# Output of a DFT surrogate for materials that may not exist

Y3IrMg3Si2 in P-62m was studied in ML-r2SCAN meta-GGA, where its volume-normalised absorption cross-section of a small spherical particle in water over 400–700 nm equals 14.8 μm²/μm³.
L21 Co<sub>2</sub>CrIn was studied in ML-r2SCAN meta-GGA, where its volume-normalised absorption cross-section of a small spherical particle in water over 400–700 nm equals 10.2 μm²/μm³.
Within ML-r2SCAN meta-GGA, Ba<sub>3</sub>Mg<sub>2</sub>Y in P4/mmm is found to have a volume-normalised absorption cross-section of a small spherical particle in water over 400–700 nm of 31.1 μm²/μm³.
Co<sub>3</sub>Sn<sub>2</sub>Te<sub>2</sub> in R-3m was studied in ML-r2SCAN meta-GGA, where its volume-normalised absorption cross-section of a small spherical particle in water over 400–700 nm equals 11.2 μm²/μm³.